Output of a DFT surrogate for possibly hypothetical materials (not calculations)

With ML-r2SCAN, we obtain for amorphous Al57Nb19La16Ti8 oxide (remark: a learned potential made the glass) a static dielectric constant of 15.3. Calculations on a-Cr0.34N0.52O0.14 (ρ = 2.589 g/cm³) with ML-r2SCAN (remark: a learned potential made the glass) yield a static dielectric constant of 17.3. Calculations on a-Si0.58Ba0.37K0.05O1.555 with ML-r2SCAN (remark: a learned potential made the glass) yield a static dielectric constant of 9.1. Calculations on amorphous Ta54Ca23Bi12Si11 oxide with ML-r2SCAN (remark: a learned potential made the glass) yield a static dielectric constant of 16.4.